GaAs (space group F-43m, No. 216), Be_Ga defect by ML-r²SCAN with HSE06 band edges (remark: further charges may be stable) => (0/-) level relative to the valence band maximum 0.0 eV
BaSr2Si3O9 (space group P-1, No. 2), N_O defect by ML-HSE06 (remark: further charges may be stable) => (0/-) level relative to the valence band maximum 2.1 eV
Cs3Tl2Br9 (space group P-3m1, No. 164), Pb_Tl defect by ML-HSE06 (remark: further charges may be stable) => (0/-) level relative to the valence band maximum 1.1 eV
Na2Ga2O3 (space group C2/m, No. 12), C_O defect by ML-r²SCAN with HSE06 band edges (remark: further charges may be stable) => (0/-) level relative to the valence band maximum 2.1 eV
InSiS3 (space group C2/m, No. 12), N_S defect by ML-r²SCAN+rVV10 with HSE06 band edges (remark: further charges may be stable) => (0/-) level relative to the valence band maximum 0.6 eV
Si3N4 (space group Fd-3m), P on N's site by ML-DD-RSH-CAM (remark: further charges may be stable) => (0/-) level relative to the valence band maximum 4.8 eV
Cu2ZnGeSe4 (space group I-42m, No. 121), Al_Ge defect by ML-r²SCAN with HSE06 band edges (remark: further charges may be stable) => (0/-) level relative to the valence band maximum 0.0 eV
Li4La3Bi2ClO9 (space group P2_1/c, No. 14), Nb_Cl defect by ML-r²SCAN with HSE06 band edges (remark: further charges may be stable) => (0/-) level relative to the valence band maximum 2.7 eV
WO2Cl2 (space group Pmc2_1, No. 26), S_Cl defect by ML-HSE06 (remark: further charges may be stable) => (0/-) level relative to the valence band maximum 2.3 eV
Ni2MnGeO6 (space group R3), Sb on Ge's site by ML-DD-RSH-CAM (remark: further charges may be stable) => (0/-) level relative to the valence band maximum 3.4 eV
Sr2CaO3 (space group P-3m1, No. 164), Fe_Ca defect by ML-r²SCAN with HSE06 band edges (remark: further charges may be stable) => (0/-) level relative to the valence band maximum 4.4 eV
AgCd2BSe4 (space group Pmn2_1, No. 31), Se_B defect by ML-r²SCAN with HSE06 band edges (remark: further charges may be stable) => (0/-) level relative to the valence band maximum 1.0 eV
Ca3Ga2P4 (space group C2/c, No. 15), Mg_Ga defect by ML-HSE06 (remark: further charges may be stable) => (0/-) level relative to the valence band maximum 0.0 eV
Cd5TeS4 (space group I-4m2), N on Te's site by ML-r²SCAN+rVV10 with HSE06 band edges (remark: further charges may be stable) => (0/-) level relative to the valence band maximum 0.2 eV
La3SbO3 (space group C2/m, No. 12), F_O defect by ML-r²SCAN with HSE06 band edges (remark: further charges may be stable) => (0/-) level relative to the valence band maximum 0.8 eV
ZrAl2Cd2P2Se5 (space group P-1, No. 2), F_Se defect by ML-HSE06 (remark: further charges may be stable) => (0/-) level relative to the valence band maximum 1.0 eV